Estimated by a model fitted to DFT

Compound & Functional & Remark & W$_{sep}$ [J/m²] \\
\hline
LaGaO$_3$(120)–Be(0001) interface & surrogate r²SCAN+rVV10 & this method failed a lab check: a work of adhesion's change between two substrates & 1.55 \\
hexagonal Co(10-10)/Nb$_4$O$_5$(100) junction & surrogate r²SCAN+rVV10 & - & 3.7 \\
Fd-3m Ti2C(100) on Pnnm CaCl2(100) & surrogate r²SCAN+rVV10 & this method failed a lab check: work of separation & 0.79 \\
anatase-structured TiO$_2$(101)–Ga(010) interface & surrogate r²SCAN+rVV10 & this method failed a lab check: a work of adhesion's change between two substrates & 0.58 \\